These calculated values have been blurred a little, so none is exact.

For a vertical SnS/In2Se3-tet heterostructure of monolayers, the ΔE_c (top layer relative to the bottom layer) at the approximate r2SCAN+rVV10 with HSE06 band edges level of theory is about 0.67 eV.
The predicted charge-state transition level (2+/1+) referenced to the VBM for a defect pair of substitutional silicon on the hafnium site and a vacancy on the oxygen sublattice (Si_Hf–V_O) in hafnium oxide (HfO₂) (Pca2₁, #29), using approximate DFT-r2SCAN, is about 3.47 eV.
Note that the approximate HSE06 + spin-orbit coupling ΔE_v (first layer relative to the second layer) for Cd0.4375Mg0.5625Te/CdTe on CdTe(001) is about -0.47 eV.
Note that the approximate DFT-HSE06 charge-state transition level (3+/2+) under the CBM for a defect pair of substitutional nitrogen on the oxygen site and a vacancy on the aluminum sublattice (N_O–V_Al) in θ-alumina (C2/m, #12) (remark: N_O–v_Al(+2) can rearrange into a lower defect; N_O–v_Al can rearrange into a lower defect) is 5.3 eV.
We consider Zn-doped W at 750 K, for which the approximate DFT-r2SCAN ΔG_seg at grain boundaries is -0.8 eV.
Question: For a defect pair of substitutional fluorine on the oxygen site and substitutional magnesium on the aluminum site (F_O–Mg_Al) in rhombohedral perovskite lanthanum aluminate, what is the complex binding energy (neutral defects, positive if bound) in approximate DFT-HSE06? Answer: 5.04 eV.
System: Ti migration by the vacancy mechanism in MgO (Fm-3m, rock-salt, on Mg's site, paired with a vacancy of Mg, charge 0); functional: approximate DFT-HSE06; highest transition state energy for dopant hopping: about 3.4 eV.
We consider the P-doped a-Co₀.₅₀Si₀.₅₀/Si contact (sample 2, dopant on Si site 3 in plane 3, with 4 Si neighbors), for which the approximate r2SCAN (VASP, relaxed) segregation energy E_seg from the bulk is about -0.93 eV.
As for Geᵢ migration in zircon-type ZrSiO₄ (neutral), the migration barrier ΔE_m in all three dimensions (upper limit) with approximate DFT-r2SCAN comes out at 1.2 eV.
Density functional theory with approximate DFT-r2SCAN puts the ΔE_seg per defect for a Σ19(331) grain boundary in Cu with substitutional P at the loose site (2-fold supercell) at -0.53 eV.
What does approximate HSE06 + spin-orbit coupling give for the ΔE_v (first layer relative to the second layer) of ZnₓMg₁₋ₓSe (x = 0.8125)/GaAs, pseudomorphic on GaAs(110)? about -1.1 eV.
In this work, the complex binding energy (neutral defects, positive if bound) for a defect pair of substitutional germanium on the aluminum site and substitutional germanium on the aluminum site (Ge_Al–Ge_Al) in aluminum nitride (AlN) at the approximate DFT-HSE06 level is about 1.82 eV.
According to approximate PBE0, the charge-state transition level (3−/6−) referenced to the VBM for a defect pair of substitutional titanium on the hafnium site and interstitial hydrogen (Ti_Hf–Hᵢ) in hafnium oxide (HfO₂) (Pca2₁, #29) (remark: some electrons of Ti_Hf–H_i(-6) may be the host's own; Ti_Hf–H_i(-6) may not be converged) equals about 6.09 eV.
